# Machine-learning estimates for known or invented materials (not simulated directly)

According to ML-HSE06 + spin-orbit coupling, an InGaN (25% In)/In0.1875Al0.375Ga0.4375N heterostructure grown on ZnO(0001) (remark: this method failed a lab check) has a conduction band offset of the second layer with respect to the first layer of 0.56 eV.
According to ML-HSE06 + spin-orbit coupling, a GaAsSb (62.5% Sb)/In0.25Al0.6875Ga0.0625As heterostructure grown on ZnSe(110) (remark: this method failed a lab check) has a conduction band offset of the second layer with respect to the first layer of 0.08 eV.
At the ML-HSE06 + spin-orbit coupling level, MgS/Ge0.96875Sn0.03125 on Ge(110) (remark: this method failed a lab check) shows a conduction band offset of the second layer with respect to the first layer of -0.59 eV.
According to ML-HSE06 + spin-orbit coupling, a ZnCdSe (31.25% Zn)/In0.375Al0.625As0.6875Sb0.3125 heterostructure grown on In0.25Al0.75As(110) (remark: this method failed a lab check) has a conduction band offset of the second layer with respect to the first layer of 0.67 eV.
At the ML-HSE06 + spin-orbit coupling level, a GaAsSb (37.5% Sb)/GaAsSb (50% Sb) heterostructure grown on InP(001) (remark: this method failed a lab check) shows a conduction band offset of the second layer with respect to the first layer of 0.11 eV.
According to ML-HSE06 + spin-orbit coupling, an indium phosphide/ZnMgSe (43.75% Zn) heterostructure grown on AlP0.625Sb0.375(001) (remark: this method failed a lab check) has a conduction band offset of the second layer with respect to the first layer of 0.51 eV.
According to ML-HSE06 + spin-orbit coupling, a germanium/SiGe (21.875% Ge) heterostructure grown on Ge(001) (remark: this method failed a lab check) has a conduction band offset of the second layer with respect to the first layer of -0.61 eV.
At the ML-HSE06 + spin-orbit coupling level, an InAlP (62.5% In)/indium arsenide heterostructure grown on In0.475Al0.525As(001) (remark: this method failed a lab check) shows a conduction band offset of the second layer with respect to the first layer of -0.97 eV.